ML estimates for known or invented materials

formula  symmetry  case  functional  ionization energy [eV]
lithium nitrate(10-14) surface  R-3c  -  ML-r²SCAN  7.32
MnSc2W2O12(100) surface  Pbcn  -  ML-r²SCAN  7.26
CrBrO4  Cmcm  (010) surface  ML-r²SCAN  7.03
AlSb3O6  P21  (001) surface  ML-r2SCAN+rVV10  5.67